Surrogate-model predictions

Task: estimate the estimated r²SCAN+rVV10 result for P63/mmc Ti(0001) on Cmc21 Rb2Se3(010) (remark: this method failed a lab check: work of separation).
Answer: work of separation (WoS) 2.61 J/m2

Q: What does estimated r²SCAN+rVV10 give for hexagonal Co(10-10) deposited on hexagonal MoTe2(0001) (remark: this method failed a lab check: work of separation)?
A: The work of separation (WoS) is 1.08 J/m2.

Q: What does estimated r²SCAN+rVV10 give for cubic SiGe(110) deposited on rhombohedral KYS2(10-14)?
A: The work of separation (WoS) is 0.66 J/m2.

Q: What does estimated r²SCAN+rVV10 give for cubic HfC(100) deposited on cubic InP(110) (remark: this method failed a lab check: work of separation)?
A: The work of separation (WoS) is 0.97 J/m2.

Q: What does estimated r²SCAN+rVV10 give for β′-TaRu(101) deposited on fluorite-type PtIn2(111)?
A: The work of separation (WoS) is 2.58 J/m2.

Q: What does estimated r²SCAN+rVV10 give for the orthorhombic perovskite-type NaTaO3(120)/Re(0001) interface (remark: this method failed a lab check: a work of adhesion's change between two substrates)?
A: The interfacial cleavage energy is 1.21 J/m2.

Task: estimate the estimated r²SCAN+rVV10 result for tetragonal Sn(100) deposited on hexagonal WC(10-11).
Answer: work of separation (WoS) 2.69 J/m2

Q: What does estimated r²SCAN+rVV10 give for P63/mmc Ti3Al(10-10) on P63/mmc TaS2(0001)?
A: The work of separation (WoS) is 3.09 J/m2.

Q: What does estimated r²SCAN+rVV10 give for 1:2 ordered perovskite Ba3MgNb2O9(01-11) deposited on orthorhombic BaTiO3(100)?
A: The work of separation (WoS) is 2.87 J/m2.

Task: estimate the estimated r²SCAN+rVV10 result for zinc-blende AlSb(110) deposited on monoclinic Cu2SiSe3(010).
Answer: work of separation (WoS) 0.67 J/m2

Q: What does estimated r²SCAN+rVV10 give for orthorhombic CsS(010) deposited on tetragonal HgI2(001)?
A: The work of separation (WoS) is 0.25 J/m2.

Task: estimate the estimated r²SCAN+rVV10 result for hexagonal K3Bi(10-10) deposited on hexagonal NaO(0001).
Answer: work of separation (WoS) 0.56 J/m2